These calculated values have been blurred a little, so none is exact.

With exchange and correlation described by approximate r2SCAN, the pair binding energy (energy released on pairing) for (N_Si–Sn_Si)⁺ from N_Si⁺ + Sn_Si⁰ for a N–Sn defect pair (N_Si–Sn_Si) in diamond cubic silicon (Fd-3m) is 0.1 eV.
With exchange and correlation described by approximate r2SCAN (VASP, relaxed), the electron SBH shift for P substituting for Si in atomic plane 3 of the interface between amorphous Ti0.50(Si,Ge)0.50 and Si0.5Ge0.5 (site 2, coordinated by 1 Ge and 3 Si, sample 4) is -0.3 eV.
Evaluating the pair binding energy (energy released on pairing) for (N_O–F_i)⁺ from N_O²⁺ + F_i⁻ for a N–F defect pair (N_O–F_i) in monoclinic IGZO (P2/m, ordered mixed crystal) (remark: N_O–F_i(+1) can rearrange into a lower defect; the host may rearrange around N_O–F_i(+1); N_O–F_i can rearrange into a lower defect; the host may rearrange around N_O(+2); F_i can rearrange into a lower defect) with approximate r2SCAN gives 2.6 eV.
At the approximate HSE06 level, the metastable (2-/-) thermodynamic transition level below the conduction band edge for a Zn–vacancy defect pair (Zn_Ga–V_As) in ZB gallium arsenide (remark: the host may rearrange around Zn_Ga–v_As(-2)) is about 0.1 eV.
Modelling H interstitial migration in 3C-silicon carbide (F-43m, 1- charge state) (remark: The final single points moved r2SCAN's barrier by -0.21 eV, so it depends on the k-points, or on which electronic state a run finds; At the lowest form or the saddle a carrier is only weakly bound, and spreads over much of the supercell) with approximate r2SCAN, one finds that the E_mig for 3D diffusion is about 1.8 eV.
In the case of tin replacing germanium or silicon at the interface of Si0.5Ge0.5 grown on (001)-oriented germanium (impurity sheet density 0.78×10¹⁴ cm⁻²) (remark: the alloy is an ordered stand-in), the energy change on moving the impurity from bulk germanium to the interface from approximate r2SCAN is 0.01 eV.
